# Output of a DFT surrogate for materials that may not exist (not first-principles results)

MoAl6 (Cmcm) by ML-r2SCAN => plasma frequency ωp 3.24 eV
TlSeF6 (R-3m) by ML-r2SCAN => hole effective mass mh* 2.92 m0
YAu2Zn3 (P6/mmm) by ML-r2SCAN => E_form -0.52 eV atom⁻¹
Mn5O6(SeO3)2 (Imm2) by ML-r²SCAN+U+rVV10 => estimated bandgap 1.04 eV
PbTe(111) on top of SrTiO3(110) by ML-r²SCAN+rVV10 with HSE06 band edges => valence band lineup (PbTe measured from SrTiO3) 2.79 eV
AgZn(TeO4)2 (C2/m) by ML-PBEsol+U => optical permittivity ε_opt 6.68
Tl2SnTe3 (P21/c), temperature: 300 by ML-r²SCAN+rVV10 => average lattice thermal conductivity κL at room temperature without isotope scattering (Boltzmann transport equation, r2SCAN) 0.289 W m⁻¹ K⁻¹
UCu2Ge2 (I4/mmm), Cu and Ge on each other's sites, charge: 0 by ML-r2SCAN => defect formation energy E_form of a closely spaced antisite pair 1.42 eV
Li8La4YPd4 (P4/nmm) by ML-r2SCAN => plasma frequency ωp 2.76 eV
C14H10IN (Cc) by ML-r2SCAN => optical permittivity ε_opt 3.27
film of Na(110) on Y2SiO5(−111) by ML-r²SCAN+rVV10 (remark: this method failed a lab check) => ideal work of separation (W_sep) 0.65 J/m2
HgSe (P3221), La on Hg's site by ML-r²SCAN+rVV10 with HSE06 band edges (remark: further charges may be stable) => transition level ε(+/0) measured from the VBM 1.41 eV
Cd3W gate electrode on a-HfO2 by ML-r2SCAN (remark: a learned potential made the glass; this method failed a lab check) => effective work function 3.81 eV
AlScLaON glass (17.3 at.% Al, 14 at.% Sc, 9.9 at.% La, 52.9 at.% O and 5.9 at.% N) by ML-r2SCAN (remark: a learned potential made the glass) => per-atom formation energy -3.20 eV atom⁻¹
NiAlCO6 (Pc) by ML-r²SCAN+U, with HSE06's ε∞ => static dielectric constant κ 8.2
YInO3(10-10) on top of HoSe2(100) (C2/m) by ML-r²SCAN+rVV10 with HSE06 band edges (remark: 4f levels left out) => valence band lineup (YInO3 measured from HoSe2) -2.38 eV
scandium niobium oxide glass (Sc0.66Nb0.34O1.84) by ML-r²SCAN with HSE06's shift (remark: a learned potential made the glass; this method failed a lab check) => estimated Eg (Tauc) 4.50 eV
CuTaO3 (R-3c) by ML-r2SCAN => optical permittivity ε_opt 8.1
KAg23DyAl7F48 (P1) by ML-HSE06 (remark: 4f levels left out) => estimated bandgap 2.93 eV
Mg2Rh5AuO2 (Pmmn) by ML-r2SCAN => estimated bandgap 0.00 eV
Sr3Fe3Pb3BrO10 (P-1) by ML-r2SCAN (remark: without LO-TO splitting) => top zone-centre optical mode 715 cm^-1
film of RuAl(110) on NbC(001) by ML-r²SCAN+rVV10 (remark: this method failed a lab check) => ideal work of separation (W_sep) 3.13 J/m2
Sr5Mg2In3Ga9Pd6 (I4mm) by ML-r2SCAN => plasma frequency ωp 4.42 eV
Y-H glass (22 at.% H, balance Y, 1.967 g/cc) by ML-r²SCAN+rVV10 (remark: a learned potential made the glass) => Young's modulus 44.1 GPa